Zr14Al6In15GeW (space group C2)
functional: ML-r2SCAN
R(450 nm): 51.1 %

monoclinic TiPt2Cu2 (space group No. 12)
functional: ML-r2SCAN
ρ0λ along the best axis: 10.5 ×10⁻¹⁶ Ω m²

tetragonal Al3V4Ni6Sn9Pd2 (space group No. 123)
functional: ML-r2SCAN
ε2^inter(1.25 eV): 28.3

R-3m SnSb2Te4(0001) on I4/mmm BaO2(110)
functional: ML-r2SCAN+rVV10 with HSE06 band edges
conduction-band offset (SnSb2Te4 minus BaO2): -2.77 eV

tetragonal K5Se3 (space group No. 87)
functional: ML-r2SCAN+rVV10
shear-wave speed cs: 2.06 km s⁻¹

orthorhombic WRuAs (space group No. 62)
functional: ML-r2SCAN
ε2^inter(2 eV): 28.6

orthorhombic Y3InO6 (space group No. 36), neutral vacant O site (Va_O)
functional: ML-r2SCAN
net moment change per monovacancy (ΔM_vac): -0.001 Bohr magnetons

orthorhombic Ir2HfCr3 (space group No. 70)
functional: ML-r2SCAN
ωp,max: 2.46 eV

hexagonal Eu3Co(BN)3 (space group No. 176)
functional: ML-r2SCAN
phonon contribution to the Helmholtz free energy (T = 100 K): 72.3 meV atom⁻¹

orthorhombic Sr2BeSb2 (space group No. 62)
functional: ML-r2SCAN+rVV10 shifted to the HSE06 gap
photon energy hν at the 10 per micron onset of direct absorption: 2.15 eV

monoclinic Ag5Zn2Ga5 (space group No. 12)
functional: ML-r2SCAN
ε2^inter(0.5 eV): 152

Mg2Sn2Sb3P (space group C2), (100) surface, from the bulk band edges
functional: ML-HSE06
electron affinity χ: 4.04 eV

orthorhombic La3As4Sb4 (space group No. 71)
functional: ML-r2SCAN
R(633 nm): 50.3 %

trigonal Pt2ZnSe6 (space group No. 151)
functional: ML-r2SCAN+rVV10
ν: 0.292

monoclinic Pr(SeO4)(OH) (space group No. 14), absolute temperature 300 K
functional: ML-r2SCAN
volumetric specific heat at constant volume: 2.26 MJ/(m³ K)

hexagonal Pd6NiCo2 (space group No. 189)
functional: ML-r2SCAN
hyperbolic bandwidth: 0.000 eV